# Predictions of a model fitted to DFT for possibly hypothetical materials

At the ML-DFT-r2SCAN level, a neutral Vac_Sb center in In7Cu16SbO32 (#5) (Sb-rich) shows a formation energy without structural relaxation of 10.5 eV.
According to ML-HSE06+D3, Cd3Zn2HO5F (#164) has an estimated band-gap energy (incl. SOC) of 1.99 eV.
At the ML-r²SCAN+U+rVV10 level, RbLiMnCl4 (P21/m) shows an estimated band-gap energy (incl. SOC) of 4.70 eV.
According to ML-r²SCAN+rVV10, B3H9Cl2N5 (#2) has a volume of 9.63 Å3/atom.
At the ML-r²SCAN+rVV10 level, zirconium disilicide (001) on Sr2ZrO4 (001) (I4/mmm) shows an interface dipole barrier of 2.93 eV.
At the ML-DFT-r2SCAN level, AgCoSrGe (#129) shows an ε″(633 nm) of 10.6.
According to ML-DFT-HSE06, CrO5Se (#167) has an estimated direct band gap of 1.92 eV.
At the ML-r²SCAN+rVV10 level, bcc tungsten (100) on Ca3BiN (110) shows a minimum distance across the interface d_min of 2.08 angstrom.
According to ML-r²SCAN+rVV10 shifted to the HSE06 gap, Ac2PbBr2 (#166) has a birefringence at 589 nm of 0.79.
At the ML-DFT-r2SCAN level, Ru3Sc2Er (#123) shows an imaginary dielectric function ε_2 (interband only) at 1.25 eV of 4.62.
At the ML-DFT-HSE06 level, Al3AgSb2Te2 (#26) shows an estimated band-gap energy (incl. SOC) of 1.44 eV.
According to ML-DFT-r2SCAN, a neutral Va_Sc center in Sc5As4V (#71) (Sc-rich) has a total magnetic moment change ΔM of 0.15 μ_B.
According to ML-DFT-r2SCAN, ZnNi2 (#139) has an E of 197 GPa.
According to ML-r²SCAN+U, Ba2ZnMnO4 (Cmc21) has a lowest energy among non-FM spin configurations, referenced to FM of -25 meV per magnetic atom.
According to ML-r²SCAN shifted to the HSE06 gap, Pr3NbO4Cl6 (C2) (remark: 4f levels left out) has an estimated E_onset − E_g of 0.162 eV.
According to ML-DFT-r2SCAN, Ag5Au2Sr (#71) has a L* of 89.9.